compound, method, mass density (ρ) [g/cc]
amorphous Sn32Sb12Se52Te4, an ML model of a learned potential, 5.28
amorphous 69.5Al2O3-23.7SiO2-6.8MgO (mol%), an ML model of a learned potential, 2.83